Rough figures, taken from calculations and perturbed at random

At the approximate DFT (r2SCAN) level, Coᵢ migration in corundum aluminium oxide (+3 charge state) (remark: At the highest saddle the closed shell isn't the lowest electronic state; If the spin changes on the way, to 4 unpaired electrons, the barrier in r2SCAN in the smaller cell could be as low as 4.15 eV; If the spin changes on the way, to 2 unpaired electrons, the barrier in r2SCAN could be as low as 3.87 eV; If the spin changes on the way, to 2 unpaired electrons, the barrier in HSE06 could be as low as 3.60 eV) shows a migration barrier Em in the [0 0 1] direction of 4.33 eV.